monoclinic SrLaMgFeO6 [Cm] by ML-r²SCAN+rVV10 -> formation enthalpy -2.79 eV atom⁻¹
orthorhombic MnMo intermetallic [Cmmm], (010)-oriented surface by an ML model of the study of adsorption in HSE06+D4 (starting from r²SCAN's structures) -> E_ads of OH (HSE06+D4) -1.41 eV
monoclinic chromium ruthenium oxide CrRuO4 [P2_1/c], (20-1)-oriented surface by ML-r2SCAN -> E_surf 1.44 J m-2
hexagonal calcium iridium telluride Ca6IrTe2 [P-62m] by ML-r²SCAN+rVV10 -> formation enthalpy -0.96 eV atom⁻¹
rhombohedral Ti13In6B4Mo2Rh9 [R3m] by ML-r2SCAN -> formation enthalpy -0.66 eV atom⁻¹
orthorhombic strontium gallium oxide Sr2Ga2O5 [Pbam], (201)-oriented surface by ML-PBEsol -> ionization potential 4.74 eV
solid solution of gallium in aluminum at a temperature of 800 K by ML-r2SCAN -> segregation free energy at grain boundaries (ΔF_seg) -0.24 eV
tetragonal K3Na3Al2Zn6Si4P8 [I-4], (312)-oriented surface by ML-r2SCAN -> E_surf 0.63 J m-2